Surrogate-model predictions for possibly hypothetical materials

Crystal	Space group	Functional	Result
Ni9Ga2Te	P4/mmm	ML-DFT-r2SCAN	heat of formation -0.17 eV per atom
HfIr	Pmma	ML-DFT-r2SCAN	intrinsic resistivity at 300 K 24.5 uOhm cm